1. amorphous Y45B36Ni19 oxynitride with 42% N: ML-r2SCAN with HSE06's shift (remark: a learned potential made the glass; this method failed a lab check) estimated Tauc gap 3.5 eV
2. a-As–Sb–S (19 at.% As, 32 at.% Sb and 49 at.% S): ML-r2SCAN with HSE06's shift (remark: a learned potential made the glass; this method failed a lab check) estimated Tauc gap 1.4 eV
3. a-AlTaNbOx (Al:Ta:Nb = 48:35:17): ML-r2SCAN with HSE06's shift (remark: a learned potential made the glass; this method failed a lab check) estimated Tauc gap 4.5 eV
4. amorphous Si75Zn19Mo6 oxide: ML-r2SCAN with HSE06's shift (remark: a learned potential made the glass; this method failed a lab check) estimated Tauc gap 4.8 eV
5. a-SiBLaTiOx (Si:B:La:Ti = 50:24:16:10): ML-r2SCAN with HSE06's shift (remark: a learned potential made the glass; this method failed a lab check) estimated Tauc gap 4.8 eV
6. a-ZrLaYTiOx (Zr:La:Y:Ti = 35:32:27:6): ML-r2SCAN with HSE06's shift (remark: a learned potential made the glass; this method failed a lab check) estimated Tauc gap 4.8 eV
7. a-Si-Mg-Zr-O-N (cation ratio Si:Mg:Zr = 67:21:12, N/(N+O) = 0.44): ML-r2SCAN with HSE06's shift (remark: a learned potential made the glass; this method failed a lab check) estimated Tauc gap 4.0 eV
8. a-Ga–Si–Se (30 at.% Ga, 17 at.% Si and 53 at.% Se): ML-r2SCAN with HSE06's shift (remark: a learned potential made the glass; this method failed a lab check) estimated Tauc gap 1.7 eV
9. a-Ca-Si-O-N (cation ratio Ca:Si = 61:39, N/(N+O) = 0.29): ML-r2SCAN with HSE06's shift (remark: a learned potential made the glass; this method failed a lab check) estimated Tauc gap 4.4 eV
10. a-InMgSnWOx (In:Mg:Sn:W = 63:17:11:9): ML-r2SCAN with HSE06's shift (remark: a learned potential made the glass; this method failed a lab check) estimated Tauc gap 2.9 eV
11. amorphous yttrium aluminum oxide (Al/(Y+Al) = 0.44): ML-r2SCAN with HSE06's shift (remark: a learned potential made the glass; this method failed a lab check) estimated Tauc gap 5.6 eV
12. amorphous hafnium silicon zirconium oxide (Si/(Hf+Si+Zr) = 0.22, Zr/(Hf+Si+Zr) = 0.12): ML-r2SCAN with HSE06's shift (remark: a learned potential made the glass; this method failed a lab check) estimated Tauc gap 5.5 eV
13. a-Cr–As–Se (28 at.% Cr, 33 at.% As and 39 at.% Se): ML-r2SCAN with HSE06's shift (remark: a learned potential made the glass; this method failed a lab check) estimated Tauc gap 1.6 eV
14. a-Ga–Ge–Se (10 at.% Ga, 9 at.% Ge and 81 at.% Se): ML-r2SCAN with HSE06's shift (remark: a learned potential made the glass; this method failed a lab check) estimated Tauc gap 1.5 eV
15. a-SnGaTaHfOx (Sn:Ga:Ta:Hf = 53:23:13:11): ML-r2SCAN with HSE06's shift (remark: a learned potential made the glass; this method failed a lab check) estimated Tauc gap 3.3 eV
16. a-Mg–Sb–S (4 at.% Mg, 42 at.% Sb and 54 at.% S): ML-r2SCAN with HSE06's shift (remark: a learned potential made the glass; this method failed a lab check) estimated Tauc gap 1.5 eV
17. a-BGePOx (B:Ge:P = 66:25:9): ML-r2SCAN with HSE06's shift (remark: a learned potential made the glass; this method failed a lab check) estimated Tauc gap 6.2 eV
18. a-InAlGaWOx (In:Al:Ga:W = 52:31:12:5): ML-r2SCAN with HSE06's shift (remark: a learned potential made the glass; this method failed a lab check) estimated Tauc gap 3.2 eV
19. a-AlYHfTiOx (Al:Y:Hf:Ti = 63:22:12:3): ML-r2SCAN with HSE06's shift (remark: a learned potential made the glass; this method failed a lab check) estimated Tauc gap 4.7 eV
20. amorphous Sb36Ge19Se28Te17: ML-r2SCAN with HSE06's shift (remark: a learned potential made the glass; this method failed a lab check) estimated Tauc gap 0.6 eV
21. amorphous Sb10Si15Te75: ML-r2SCAN with HSE06's shift (remark: a learned potential made the glass; this method failed a lab check) estimated Tauc gap 0.8 eV
22. a-AlLaTiOx (Al:La:Ti = 52:37:11): ML-r2SCAN with HSE06's shift (remark: a learned potential made the glass; this method failed a lab check) estimated Tauc gap 4.7 eV
23. amorphous Si91Mg9 oxynitride with 43% N: ML-r2SCAN with HSE06's shift (remark: a learned potential made the glass; this method failed a lab check) estimated Tauc gap 5.3 eV
24. a-Nb–Se–S (24 at.% Nb, 7 at.% Se and 69 at.% S): ML-r2SCAN with HSE06's shift (remark: a learned potential made the glass; this method failed a lab check) estimated Tauc gap 1.7 eV